Surrogate-model predictions

Pnma NiGe(001) on R-3c IrF3(10-14) was studied in ML-predicted r2SCAN+rVV10 (remark: this method failed a lab check: work of separation), where its W<sub>sep</sub> equals 2.6 J m-2.
hexagonal Co(0001) covered by orthorhombic Co<sub>2</sub>Si(101) was studied in ML-predicted r2SCAN+rVV10, where its W<sub>sep</sub> equals 4.5 J m-2.
Within ML-predicted r2SCAN+rVV10, CsCl-type SmRh(100) covered by β-Mo<sub>2</sub>N(001) is found to have a W<sub>sep</sub> of 3.8 J m-2.
Pnnm Pd2B(101) on P63/mmc Hf3Al3C5(0001) was studied in ML-predicted r2SCAN+rVV10, where its W<sub>sep</sub> equals 3.4 J m-2.
Within ML-predicted r2SCAN+rVV10, monoclinic NbAs<sub>2</sub>(20-1) covered by cubic Mo<sub>3</sub>Si(111) is found to have a W<sub>sep</sub> of 3.3 J m-2.
Within ML-predicted r2SCAN+rVV10, tetragonal ZrO<sub>2</sub>(100) covered by tetragonal Ca<sub>2</sub>ZnN<sub>2</sub>(001) is found to have a W<sub>sep</sub> of 2.1 J m-2.
Within ML-predicted r2SCAN+rVV10, I4/mmm ZrH2(101) on Cmce Ga(001) is found to have a W<sub>sep</sub> of 1.8 J m-2.
Within ML-predicted r2SCAN+rVV10, tetragonal MoSi<sub>2</sub>(001) covered by rhombohedral HgIn(01-12) is found to have a W<sub>sep</sub> of 1.5 J m-2.
Within ML-predicted r2SCAN+rVV10, tetragonal NbAs(001) covered by tetragonal Ta<sub>4</sub>N<sub>5</sub>(001) is found to have a W<sub>sep</sub> of 4 J m-2.
P-3m1 Ni2In3(01-11) on Pmn21 Te2SO7(010) was studied in ML-predicted r2SCAN+rVV10 (remark: this method failed a lab check: work of separation), where its W<sub>sep</sub> equals 0.3 J m-2.
V(110) on a V-ended VB<sub>2</sub>(0001) substrate was studied in ML-predicted r2SCAN+rVV10 (remark: this method has passed no lab check, and failed one on pairs that react), where its W<sub>sep</sub> equals 5.5 J m-2.
orthorhombic AlGaN<sub>2</sub>(010) [wurtzite (10-10)] covered by B2 TiRe(110) was studied in ML-predicted r2SCAN+rVV10 (remark: this method failed a lab check: work of separation), where its W<sub>sep</sub> equals 3.2 J m-2.
Within ML-predicted r2SCAN+rVV10, cubic PdCu<sub>3</sub>(110) covered by tetragonal Ta<sub>5</sub>Si<sub>3</sub>(110) is found to have a W<sub>sep</sub> of 4.6 J m-2.
Within ML-predicted r2SCAN+rVV10, Pn-3m Ag2O(100) on P-4m2 HgCdTe2(001) [zincblende (100)] is found to have a W<sub>sep</sub> of 1.1 J m-2.
Pm-3n Mo3Ge(100) on F-43m BeSe(100) was studied in ML-predicted r2SCAN+rVV10 (remark: this method failed a lab check: work of separation), where its W<sub>sep</sub> equals 2.2 J m-2.
C49 ZrSi<sub>2</sub>(021) covered by monoclinic ZrTe<sub>3</sub>(001) was studied in ML-predicted r2SCAN+rVV10, where its W<sub>sep</sub> equals 0.6 J m-2.